| Compound | Space group | Theory | Result |
|---|---|---|---|
| LaMg3Ga6Ru2 | F-43m, No. 216 | ML-r2SCAN meta-GGA | Drude plasma frequency 2.65 eV |
| Ba2DyBiO6 | Fm-3m, No. 225 | ML-r2SCAN meta-GGA | hole effective mass mp* 2.13 m_0 |
| BaTi2InGaPt3 | P-6m2, No. 187 | ML-r2SCAN meta-GGA | formation enthalpy -0.84 eV atom⁻¹ |
| YMn4B4 | P2/c, No. 13 | ML-r2SCAN meta-GGA | rigidity modulus 126 GPa |